Estimated by a model fitted to DFT

When scandium in place of one gallium atom beside substitutional sodium on the gallium sublattice in wurtzite GaN is calculated with ML-predicted HSE06, the binding energy (positive if they attract) (Na_Ga(-2) + Sc_Ga(0) → Na_Ga–Sc_Ga(-2)) is 0.02 eV.
When Ga on O's site next to Ga on O's site in wurtzite ZnO is calculated with surrogate HSE06, the defect-pair binding energy for Ga_O(-1) + Ga_O(+1) → Ga_O–Ga_O(0) is 1.76 eV.
When La on the In sublattice next to the O vacancy in bixbyite In2O3 is calculated with ML-estimated HSE06, the equilibrium binding energy at mid-gap is 0.1 eV.
When substitutional B on the Ga site and a single O atom replacing Sb on neighbouring sites in zinc-blende GaSb is calculated with estimated HSE06, the charge-conserving binding energy for B_Ga(0) + O_Sb(-1) + 2 e⁻ → B_Ga–O_Sb(-3) is 0.29 eV.
When a pair made of B at a substitutional site and vanadium in an interstitial position in Ge (germanium) is calculated with ML-HSE, the complex binding energy (positive means attraction) for B_{Ge}′ + vanadiumᵢ• → (B_{Ge}–vanadiumᵢ)× is 0.45 eV.
We ran ML-estimated HSE06 on O on As's site next to P on B's site in cubic BAs and found that its charge-neutral pair binding energy is 2.22 eV.
When Al on the Ga sublattice adjacent to the P-on-Ga substitution in InGaZnO4 (P2/m) (an ordered alloy) is calculated with ML-HSE06, the binding energy of the neutral pair is 0.06 eV.
We ran surrogate HSE06 on a single W atom replacing Zr in the first coordination shell of one F atom in place of a host O atom in zircon, ZrSiO4 and found that its fixed-charge binding energy (q = -1) is 0.84 eV.
When the Ta_Hf-C_i complex in monoclinic HfO2 is calculated with ML-HSE06, the pair binding energy at total charge -2 is 0.82 eV.
When P substituting for Si and an extra Fe atom between lattice sites on neighbouring sites in sinoite (Si2N2O) is calculated with estimated HSE06, the binding energy (Fermi level at the conduction band's bottom) is 0.94 eV.
We ran estimated HSE06 on N occupying one O site directly beside Li occupying one Ti site in anatase TiO2 and found that its charge-neutral pair binding energy is 3.87 eV.
We ran ML-HSE06 on a complex of substitutional As on the S sublattice and Be in place of one Mo atom in 2H-MoS2 and found that its binding energy with pair and constituents neutral is 1.36 eV.
We ran surrogate HSE06 hybrid DFT on a complex of Co in an interstitial position and a vanadium dopant on a Si site in zinc-blende SiGe (modeled as an ordered alloy) and found that its binding energy of the complex (positive = bound) for (vanadium_Si-Co_i)^• formed from vanadium_Si^× + Co_i^• is 0.35 eV.
When the nearest-neighbour configuration of the C-on-O substitution and one Mg atom in place of a host Sn atom in rutile SnO2 is calculated with surrogate HSE06, the association energy for C_O(+4) + Mg_Sn(-2) → C_O–Mg_Sn(+2) is 4.53 eV.
When the Al_In-Y_In pair in zinc-blende InP is calculated with surrogate HSE06, the binding energy (positive if they attract) (between neutral defects) is 0 eV.
We ran surrogate HSE06 on Na at a site normally held by C as a nearest neighbour of Ti occupying one Si site in 4H-SiC (P63mc) and found that its pair binding energy for a Fermi level at the valence band's top is 0.98 eV.
We ran surrogate HSE06 on the first-neighbour pair formed by N on the O sublattice and Ga at a site normally held by Al in θ-Al2O3 and found that its binding energy with pair and constituents neutral is 0.05 eV.
When the Sn_La substitutional defect in the first coordination shell of one Sn atom in place of a host La atom in hexagonal La2O3 (P-3m1) is calculated with ML-HSE06, the binding energy associated with Sn_La(+1) + Sn_La(+1) → Sn_La–Sn_La(+2) is 0.22 eV.
We ran ML-estimated HSE06 on La on Al's site next to interstitial Na in wurtzite AlN (P63mc) and found that its binding energy (positive if they attract) (Fermi level at the conduction band's bottom) is 0.74 eV.
When a nearest-neighbor pair of gallium substituting for zirconium and arsenic in place of one oxygen atom in HfZrO4 (Pc) (an ordered alloy) is calculated with ML-HSE06, the binding energy associated with As_O(+5) + Ga_Zr(-1) → As_O–Ga_Zr(+4) is 2.77 eV.
We ran ML-HSE06 on Mg substituting for Cu paired with an interstitial C atom at nearest-neighbour distance in cuprite Cu2O and found that its binding energy associated with Mg_Cu(+1) + C_i(0) → Mg_Cu–C_i(+1) is 0.76 eV.
We ran ML-estimated HSE06 on a complex of a Se_N substitution and Si substituting for B in cubic BN and found that its equilibrium binding energy at the valence band's top is -1.51 eV.
We ran estimated HSE06 on the In_Ge-Y_Ge complex in tetragonal GeO2 and found that its binding energy evaluated at mid-gap is -0.44 eV.
When the F_i defect and O at an interstitial site side by side in bulk 2H-WS2 is calculated with estimated HSE06, the binding energy of the neutral pair is 0.37 eV.